crystal  space group  theory  energy separation between the two lowest conduction bands [eV]
orthorhombic Li3SbSe3  Pna21  ML-r2SCAN  0.00
monoclinic NaTcBr5 (sodium technetium bromide)  C2/c  ML-r2SCAN+rVV10  0.04
orthorhombic Sn2PN3  Cmc21  ML-r2SCAN  0.38
triclinic ordered K0.5Li0.5Br3  P-1  ML-r2SCAN+rVV10  1.32